{"formula": "SrAl(HAsO4)(AsO4)·2H2O", "sg": "P2_1", "xc": "ML-r2SCAN+rVV10 shifted to the HSE06 gap", "long-wavelength refractive-index anisotropy": 0.031}
{"formula": "Fe2HgSnSeS3", "sg": "Cm", "xc": "ML-r2SCAN+rVV10", "V/N [Å^3/atom]": 22.7}
{"formula": "orthorhombic BaPd(010)/cubic C(111) contact, fit 3", "xc": "ML-r2SCAN+rVV10 with HSE06 band edges", "remark": "this method failed a lab check", "p-SBH [eV]": 1.46}
{"formula": "Ag3Mg", "sg": "P6_3/mmc", "xc": "ML-r²SCAN", "L* value": 97.0}
{"formula": "AlIr3B2", "sg": "P6/mmm", "xc": "ML-r²SCAN", "ρ0λ product [×10⁻¹⁶ Ω m²]": 16.6}
{"formula": "BaPtO3", "sg": "Cmcm", "case": "at 300 K", "xc": "ML-r²SCAN", "median mean free path of heat-carrying phonons [nm]": 42}
{"formula": "W11MoO36", "sg": "Pmmm", "xc": "ML-r²SCAN", "electron effective mass along the c axis [m_e]": 0.46}
{"formula": "Mg7Ti10In2W", "sg": "P-3m1", "xc": "ML-r²SCAN", "ΘD [K]": 381}
{"formula": "TiGeF6", "sg": "R3", "xc": "ML-r²SCAN", "sub-gap reflectivity R": 0.0590}
{"formula": "Hf2InGa3", "sg": "R-3m", "xc": "ML-r²SCAN", "elastic stiffness constant C33 [GPa]": 193}
{"formula": "NiNb2Te4", "sg": "P1", "xc": "ML-r2SCAN+rVV10", "Poisson ratio (ν)": 0.260}
{"formula": "Ba2InP2", "sg": "P4/mbm", "xc": "ML-r2SCAN+rVV10", "R(550 nm) [%]": 37.4}